{"compound": "InP0.375Sb0.625/In0.4375Al0.5625Sb, (001) orientation, at the in-plane lattice constant of InAs0.75Sb0.25", "method": "ML-HSE06 + SOC", "remark": "this method failed a lab check", "E_c(second layer) - E_c(first layer) [eV]": 0.91}
{"compound": "In0.9375Ga0.0625As0.75P0.25/InAs, (001) orientation, at the in-plane lattice constant of InP", "method": "ML-HSE06 + SOC", "remark": "this method failed a lab check", "E_c(second layer) - E_c(first layer) [eV]": -0.12}